Estimates, from a fitted model

Columns: ML-estimated volume per atom [Å³]; ML-estimated characteristic Debye temperature [K]; ML-estimated enthalpy of formation ΔH_f [eV/atom]; ML-estimated shear modulus G [GPa]; ML-estimated thermal expansion coefficient [10⁻⁶/K]
GeSiFe6C3: 10.11 494 -0.09 89 11.8
V0.91Mo0.09O2: 10.79 555 -2.5 65 11.1
Sm0.2Nd1.8Fe12P7 (space group P-6, #174): 13.02 451 -0.66 85 12.3
CuBH8N2: 8.83 356 -0.21 10.9 24.8
SrVAsO5 (space group P212121, #19): 13.57 405 -2.4 38.4 10.8
Yb0.1Mn2Hf0.9: 15.05 346 -0.21 84 12.2
HoAsSe4: 25.7 203 -0.9 18.2 13.0
SmGa2IO4 (space group P4/mmm): 16.38 321 -2.5 38.5 11.7
Ca3Cr4AgO12: 11.12 549 -2.4 80 10.4
LiTeNO3F4: 13.31 237 -1.5 11.5 29.2
Tm3Sn4Pd4: 20.9 261 -0.9 42.1 13.4
K2MoC2S5O4: 20.6 214 -1.1 8.6 26.4
Ba2Sc10Ag2H2O19 (space group C2, #5): 12.45 473 -3.2 61 10.2
OS4Br2: 26.5 148 -0.28 5.5 32.0
CaZn0.96Ru0.04As2O7 (space group P21/c, #14): 12.69 406 -2.0 37.3 7.8
Cs2Re3Te4I3: 37.2 104 -0.56 7.9 27.0